Machine-learning estimates, not calculations

ML-estimated HSE06 predicts that a complex of a Li substitutional on Ge and Cr at an interstitial site in zinc-blende GeSi (space group F-43m, cubic) (ordered alloy phase) has a binding energy Eb (positive if bound) for (Li_{Ge}-Crᵢ)⁻ from Li_{Ge}²⁻ + Crᵢ⁺ of 1.76 eV.
estimated HSE06 gives a complex of a Cl substitutional on Se and Cr at an interstitial site in 2H-Se₂W (space group P6₃/mmc, hexagonal) a binding energy Eb (positive if bound) for neutral defects of 0.74 eV.
ML-estimated HSE06 predicts that a complex of a Bi substitutional on Si and F at an interstitial site in 3C-CSi (space group F-43m, cubic) has a binding energy Eb (positive if bound) for neutral defects of 2.97 eV.
estimated HSE06 predicts that Be on Ga's site next to Ta on Ga's site in β-Ga2O3 (space group C2/m) has a binding energy Eb (positive if bound) for (Be_{Ga}-Ta_{Ga})⁺ from Be_{Ga}⁻ + Ta_{Ga}²⁺ of 1.08 eV.